Output of a DFT surrogate for materials that may not exist (not simulated directly):

Formula  Symmetry  Theory  Bulk modulus [GPa]
Sr16Li8O23  P-1, #2  ML-r2SCAN meta-GGA  80
C12H12N2O2  C2/m, #12  ML-r2SCAN+rVV10  14.7
CrGa5Co3Pt3  Amm2  ML-r2SCAN meta-GGA  164
Cs4Mn3In9O32  I-42d, #122  ML-r2SCAN+U  67
CdReF6  R-3  ML-r2SCAN meta-GGA  17.0
Ge2Zn9Te6  I2_13, #199  ML-r2SCAN+rVV10  48.9
C8H12NNaO10  P-1, #2  ML-r2SCAN+rVV10  23.5
K3Sr2PaO6  C2/m  ML-r2SCAN+rVV10  71
RbCr(CO3)2  R-3, #148  ML-r2SCAN+U  59
Ba2Sn3O8  R-3m, #166  ML-r2SCAN meta-GGA  108
Zr9Sc8In4Ru3  P-62c, #190  ML-r2SCAN+rVV10  96
Mn4AgSe2  I4/mmm, #139  ML-r2SCAN meta-GGA  34.5
MgSiVO4  Cmcm, #63  ML-r2SCAN meta-GGA  167
Zr5Mn3  P6_3/mcm, #193  ML-DFT-LDA  138
Cs3V5O14  P31m, #157  ML-r2SCAN+rVV10  40.9
K2Na2Zr2Cd2BiSbAs2  Pmn2_1, #31  ML-r2SCAN meta-GGA  31.7
AgAuHg  P3m1, #156  ML-r2SCAN+rVV10  104
Sc2MoO6  P2_1, #4  ML-r2SCAN meta-GGA  163
TcH8As4O16  P-1  ML-r2SCAN+U+rVV10  33.8
La5RhGe2  Pbam  ML-r2SCAN meta-GGA  52
Sr3CaZr2Mn2S10  C2, #5  ML-r2SCAN meta-GGA  54
MoPt2  R-3m, #166  ML-r2SCAN meta-GGA  277
CuMn2(AsO4)(As2O7)  C2, #5  ML-r2SCAN meta-GGA  105
RaLa4MoH12  R-3m, #166  ML-r2SCAN meta-GGA  56